Surrogate-model predictions

At the ML-estimated r²SCAN+rVV10 level, tantalum nitride (10$\bar{1}$0) (P$\bar{6}$2m) grown on barium orthovanadate (0001) (R$\bar{3}$m) (remark: this method failed a lab check: work of separation) shows a work of separation of 2.33 J/m².
At the ML-estimated r²SCAN+rVV10 level, Mo$_{2}$GaC(10$\bar{1}$0) (P6$_{3}$/mmc) grown on zinc orthostannate (001) (Imma) [spinel (100)] (remark: this method failed a lab check: work of separation) shows a work of separation of 1.41 J/m².
At the ML-estimated r²SCAN+rVV10 level, pentatitanium trisilicide (10$\bar{1}$0) (P6$_{3}$/mcm) grown on zirconium monotelluride (10$\bar{1}$1) (P$\bar{6}$m2) shows a work of separation of 2.89 J/m².
At the ML-estimated r²SCAN+rVV10 level, samarium(0001) (P6$_{3}$/mmc) grown on FeNi$_{3}$(110) (Pm$\bar{3}$m) shows a work of separation of 3.71 J/m².
At the ML-estimated r²SCAN+rVV10 level, dysprosium dihydride (111) (Fm$\bar{3}$m) grown on radium(100) (Im$\bar{3}$m) shows a work of separation of 0.73 J/m².
According to ML-estimated r²SCAN+rVV10, Zr$_{3}$Al$_{3}$C$_{5}$(0001) (P6$_{3}$/mmc) grown on Ba$_{2}$ZrS$_{4}$(110) (I4/mmm) (remark: this method failed a lab check: work of separation) has a work of separation of 1.42 J/m².
At the ML-estimated r²SCAN+rVV10 level, a lithium(110) coating on vanadium carbide (110) (remark: this method has passed no lab check, and failed one on pairs that react) shows a work of separation of 2.92 J/m².
At the ML-estimated r²SCAN+rVV10 level, aluminum(100) (Fm$\bar{3}$m) grown on Nb$_{3}$B$_{2}$(111) (P4/mbm) shows a work of separation of 3.79 J/m².
According to ML-estimated r²SCAN+rVV10, Ba$_{4}$Ta$_{2}$O$_{9}$(0001) (P6$_{3}$/m) grown on gallium nitride (0001)B (P6$_{3}$mc) has a work of separation of 1.94 J/m².
At the ML-estimated r²SCAN+rVV10 level, Pm-3n Nb3Ge(100) on Pm-3m NdCd(100) shows a work of separation of 2.92 J/m².
At the ML-estimated r²SCAN+rVV10 level, Ir$_{2}$Si(001) (Pnma) grown on silver gallium sulfide (101) (I$\bar{4}$2d) (remark: this method failed a lab check: work of separation) shows a work of separation of 1.79 J/m².
According to ML-estimated r²SCAN+rVV10, beryllium(0001) (P6$_{3}$/mmc) grown on Nb$_{2}$AlC(0001) (P6$_{3}$/mmc) has a work of separation of 4.58 J/m².
At the ML-estimated r²SCAN+rVV10 level, Fm-3m ThN(110) on P63mc ZnO(11-20) (remark: this method failed a lab check: work of separation) shows a work of separation of 2.72 J/m².
According to ML-estimated r²SCAN+rVV10, HfW$_{2}$(110) (Fd$\bar{3}$m) grown on Mo$_{3}$Te$_{4}$(10$\bar{1}$1) (R$\bar{3}$) has a work of separation of 2.49 J/m².
According to ML-estimated r²SCAN+rVV10, Pm-3m TbMg(110) on R-3m Cs2O(10-14) (remark: this method failed a lab check: work of separation) has a work of separation of 1.04 J/m².
According to ML-estimated r²SCAN+rVV10, aluminum antimonide (110) (F$\bar{4}$3m) grown on silver indium selenide (101) (I$\bar{4}$2d) has a work of separation of 0.8 J/m².
According to ML-estimated r²SCAN+rVV10, aluminum phosphide (111)B (F$\bar{4}$3m) grown on lithium telluride (111) (Fm$\bar{3}$m) has a work of separation of 0.46 J/m².
According to ML-estimated r²SCAN+rVV10, Im-3m Mo(110) on Fd-3m LaRu2(110) has a work of separation of 4.51 J/m².
At the ML-estimated r²SCAN+rVV10 level, I41/amd Sn(101) on Pmmn RuB2(100) shows a work of separation of 1.92 J/m².
According to ML-estimated r²SCAN+rVV10, tungsten(110) (Im$\bar{3}$m) grown on molybdenum phosphide (10$\bar{1}$0) (P$\bar{6}$m2) has a work of separation of 4.67 J/m².
At the ML-estimated r²SCAN+rVV10 level, Pd$_{3}$B(110) (Pnma) grown on potassium bromide (110) (Fm$\bar{3}$m) (remark: this method failed a lab check: work of separation) shows a work of separation of 0.61 J/m².
At the ML-estimated r²SCAN+rVV10 level, cadmium sulfide (110) (F$\bar{4}$3m) grown on beryllium sulfide (110) (F$\bar{4}$3m) shows a work of separation of 0.4 J/m².
According to ML-estimated r²SCAN+rVV10, indium monotelluride (111) (Fm$\bar{3}$m) grown on LaRu$_{2}$(100) (Fd$\bar{3}$m) has a work of separation of 2.32 J/m².
According to ML-estimated r²SCAN+rVV10, tungsten(110) (Pm$\bar{3}$n) grown on palladium(111) (Fm$\bar{3}$m) has a work of separation of 5.29 J/m².